# A fitted model's guesses for materials that may not exist (not first-principles results)

Calculations on amorphous Zr0.83Sr0.17OxNy (N/(N+O) = 0.15) with ML-r²SCAN with HSE06's shift (remark: a learned potential made the glass; this method failed a lab check) yield a predicted optical band gap (Tauc) of 3.83 eV.
With ML-HSE06 on a learned potential's paths, we obtain for O migration by the vacancy mechanism in YLu3C4N8O2 (C2/c) (charge: -2, path: the easiest) a migration energy of 1.69 eV.
Calculations on orthorhombic Hf4SiRu2S3 (105) (Immm) with ML-r²SCAN yield a surface energy σ of 1.10 J/m2.
With ML-r²SCAN, we obtain for cubic PdSb3 (Im-3) an αV/3 at room temperature of 10.0 10⁻⁶/K.
Calculations on monoclinic IrRuSr2O6 (C2/m) with ML-r²SCAN, without spin-orbit coupling, over all directions yield an average electron effective mass of 2.08 m₀.
Calculations on tetragonal IrNi3Ga4Zn6Mg2 (P4bm) with ML-PBEsol yield a resistivity ρ at 300 K of 15.5 μΩ·cm.
Calculations on amorphous Se38Al32Sb30 with ML-r²SCAN+rVV10 (remark: a learned potential made the glass) yield a formation energy of -0.53 eV per atom.
Calculations on P21/m Bi2In4S9(001) on C2/c Nb2O5(100) with ML-r²SCAN+rVV10 with HSE06 band edges yield a band offset VBM(Bi2In4S9) − VBM(Nb2O5) of 2.26 eV.
With ML-r²SCAN+rVV10, we obtain for Ce(001) on CaF2(111) (fluorite structure) (remark: this method failed a lab check) a W_sep of 0.58 J/m2.
With ML-r²SCAN, we obtain for orthorhombic Ni2CoGaScAs2 (Pmn21) an incompressibility of 139 GPa.
Calculations on InS (I4/mmm) with ML-GW (G₀W₀@r²SCAN) yield a predicted bandgap energy of 0.77 eV.
Calculations on Al2WN4 (I-42d) with ML-r²SCAN yield an average electron effective mass of 0.68 m₀.